Machine-learning estimates, not calculations

Within ML-predicted r2SCAN+rVV10, BaSe(100) covered by 4H SiC(11-20) is found to have a work of separation of 0.77 J m-2.

Pm-3m HoRh(111) on P63/mcm Hf5Ge3(0001) was studied in ML-predicted r2SCAN+rVV10, where its work of separation equals 4.36 J m-2.

Fm-3m SrPo(100) on P4/nmm SnO(001) was studied in ML-predicted r2SCAN+rVV10, where its work of separation equals 0.32 J m-2.

Within ML-predicted r2SCAN+rVV10, ZrSi(001) covered by PtSe2(0001) is found to have a work of separation of 1.26 J m-2.